A fitted model's guesses for materials that may not exist (not first-principles results)

Compound & Functional & Remark & Estimated Tauc gap [eV] \\
\hline
amorphous La81Se19 oxide & ML-r2SCAN with HSE06's shift & a learned potential made the glass; this method failed a lab check & 4.38 \\
non-crystalline Nb–Y–Ti–O (23.7 at.% Nb, 3.6 at.% Y, 2.7 at.% Ti and 70 at.% O) & ML-r2SCAN with HSE06's shift & a learned potential made the glass; this method failed a lab check & 4.20 \\
non-crystalline Si–Y–Ta–Zr–O (19.8 at.% Si, 8.9 at.% Y, 4.4 at.% Ta, 1 at.% Zr and 65.9 at.% O) & ML-r2SCAN with HSE06's shift & a learned potential made the glass; this method failed a lab check & 5.52 \\
amorphous Zr50Sr28La22 oxynitride with 43% N & ML-r2SCAN with HSE06's shift & a learned potential made the glass; this method failed a lab check & 3.09 \\
non-crystalline Zr–B–O–N (32 at.% Zr, 4.8 at.% B, 47.4 at.% O and 15.8 at.% N) & ML-r2SCAN with HSE06's shift & a learned potential made the glass; this method failed a lab check & 3.58 \\
amorphous Ta46Pb34Ti20 oxide & ML-r2SCAN with HSE06's shift & a learned potential made the glass; this method failed a lab check & 3.99 \\
non-crystalline Al–Hf–Zr–O (28.1 at.% Al, 7.2 at.% Hf, 2.7 at.% Zr and 62 at.% O) & ML-r2SCAN with HSE06's shift & a learned potential made the glass; this method failed a lab check & 5.75 \\
non-crystalline Zr–La–Hf–Ti–O (15.3 at.% Zr, 8.3 at.% La, 6.9 at.% Hf, 4.2 at.% Ti and 65.3 at.% O) & ML-r2SCAN with HSE06's shift & a learned potential made the glass; this method failed a lab check & 4.63 \\
non-crystalline Hf–Ge–Mg–O (25.3 at.% Hf, 6.5 at.% Ge, 2.4 at.% Mg and 65.9 at.% O) & ML-r2SCAN with HSE06's shift & a learned potential made the glass; this method failed a lab check & 5.33 \\
non-crystalline B–Ti–O (26.8 at.% B, 11 at.% Ti and 62.2 at.% O) & ML-r2SCAN with HSE06's shift & a learned potential made the glass; this method failed a lab check & 4.58 \\
amorphous Si50Ge34Sr16 oxide & ML-r2SCAN with HSE06's shift & a learned potential made the glass; this method failed a lab check & 5.39 \\
amorphous Si59Na29Al12 oxide & ML-r2SCAN with HSE06's shift & a learned potential made the glass; this method failed a lab check & 6.12 \\
non-crystalline Te–W–O (15.9 at.% Te, 13 at.% W and 71 at.% O) & ML-r2SCAN with HSE06's shift & a learned potential made the glass; this method failed a lab check & 3.62 \\
non-crystalline Al–Ba–B–O–N (31.7 at.% Al, 7.6 at.% Ba, 3 at.% B, 53.6 at.% O and 4 at.% N) & ML-r2SCAN with HSE06's shift & a learned potential made the glass; this method failed a lab check & 5.26 \\
non-crystalline GeSiTe (atomic ratio Ge:Si:Te = 17:25:58) & ML-r2SCAN with HSE06's shift & a learned potential made the glass; this method failed a lab check & 0.90 \\
non-crystalline Ta–Al–Si–O (16.2 at.% Ta, 14.9 at.% Al, 2 at.% Si and 66.9 at.% O) & ML-r2SCAN with HSE06's shift & a learned potential made the glass; this method failed a lab check & 4.92 \\